- HfGdF7 (P2_1): ML-DFT-HSE06 predicted band-gap energy 9.17 eV
- Al2SiO5 (P-1): ML-GW (G₀W₀@r2SCAN) predicted band-gap energy 9.52 eV
- Ce2O3 (cerium sesquioxide) (Cmc2_1): ML-HSEsol predicted band-gap energy 2.18 eV
- Sr3CuS4 (Pmn2_1): ML-DFT-HSE06 predicted band-gap energy 0.05 eV
- Ag4TeSe2 (P1): ML-DFT-HSE06 predicted band-gap energy 0.22 eV
- MoSnTa2Se4 (P-1): ML-DFT-HSE06 predicted band-gap energy 0.00 eV
- SnZnBaSe4 (Cc): ML-DFT-HSE06 predicted band-gap energy 2.52 eV
- Ga8N7As (F-43m): ML-DFT-HSE06 predicted band-gap energy 1.53 eV